ML-r²SCAN gives TiSi<sub>2</sub> on top of CdTe(110) an interface energy per unit area of 1.16 J/m². ML-r²SCAN predicts that ErZn<sub>12</sub> on top of AlGaN<sub>2</sub>(000-1) has an interface energy per unit area of 1.39 J/m². ML-r²SCAN gives Ni3Ge on ZnTe(001) an interface energy per unit area of 1.27 J/m². ML-r²SCAN gives Pb on ZnO(10-10) an interface energy per unit area of 0.81 J/m². ML-r²SCAN gives TaCr2 on ZnO(10-10) an interface energy per unit area of 0.30 J/m². ML-r²SCAN gives ZrCu<sub>5</sub> on top of 4H-SiC(000-1) an interface energy per unit area of 1.38 J/m². ML-r²SCAN predicts that Li on top of 6H-SiC(0001) has an interface energy per unit area of 1.21 J/m². ML-r²SCAN predicts that RuAl on top of ZnO(000-1) has an interface energy per unit area of -0.92 J/m². ML-r²SCAN predicts that Ti<sub>2</sub>AlC on top of β-Ga<sub>2</sub>O<sub>3</sub>(001) has an interface energy per unit area of -3.03 J/m². ML-r²SCAN gives Bi on top of GaAs(100) an interface energy per unit area of 0.64 J/m². ML-r²SCAN predicts that Ti<sub>3</sub>Au on top of Ge(100) has an interface energy per unit area of 0.05 J/m². ML-r²SCAN gives NiAs on top of In<sub>2</sub>AsP(001) an interface energy per unit area of 0.85 J/m². ML-r²SCAN gives LaTe on Ga2AsP(110) an interface energy per unit area of 0.32 J/m². ML-r²SCAN predicts that AuAl<sub>2</sub> on top of AlN(10-10) has an interface energy per unit area of 1.95 J/m². ML-r²SCAN gives PtGa<sub>2</sub> on top of AlN(10-10) an interface energy per unit area of 2.00 J/m². ML-r²SCAN gives ZrN on top of Si(110) an interface energy per unit area of 1.65 J/m². ML-r²SCAN predicts that NiSi on top of c-BN(001) has an interface energy per unit area of 3.89 J/m². ML-r²SCAN predicts that AuIn2 on c-BN(001) has an interface energy per unit area of 4.96 J/m². ML-r²SCAN predicts that MoAl<sub>5</sub> on top of CdS(000-1) has an interface energy per unit area of 0.39 J/m². ML-r²SCAN predicts that Rh<sub>2</sub>Si on top of F-terminated diamond(111) has an interface energy per unit area of -3.81 J/m². ML-r²SCAN gives ScNiGa<sub>2</sub> on top of Ge(110) an interface energy per unit area of 0.59 J/m². ML-r²SCAN predicts that Nb on α-Ga2O3(11-20) has an interface energy per unit area of -3.09 J/m². ML-r²SCAN gives Rh<sub>2</sub>Si on top of β-Ga<sub>2</sub>O<sub>3</sub>(-201) an interface energy per unit area of 1.30 J/m². ML-r²SCAN gives ScP on top of O-terminated diamond(111) an interface energy per unit area of -5.22 J/m².